These calculated values have been blurred a little, so none is exact

We ran approximate HSE on Ru hopping between interstitial positions in Si2N2O in Cmc21 (orthorhombic, +1 charge state, unpaired electrons: 3) and found that its barrier to migration in the [0 0 1] direction is 1.02 eV.
When P hopping between interstitial positions in CaF2 in Fm-3m (fluorite-type, +5 charge state) is calculated with approximate r²SCAN (remark: 7 of the search's elastic bands or relaxations gave no result, which could hide a lower path; In r2SCAN a form with the displaced host atom further from the guest, or the host further rearranged, lies up to 0.1 eV below the lowest compact form; In r2SCAN the search met a form with two or more host atoms on other elements' sites, 2.6 eV under the path's top), the energy barrier for three-dimensional migration is 2.47 eV.
We ran approximate r²SCAN on the C–vacancy pair moving on the Si sublattice in Si (-1 charge state, unpaired electrons: 1) and found that its energy barrier for three-dimensional migration is 3 eV.
We ran approximate r²SCAN on In hopping between interstitial positions in Y3Al5O12 in Ia-3d (garnet, +3 charge state) and found that its energy barrier for three-dimensional migration is 0.9 eV.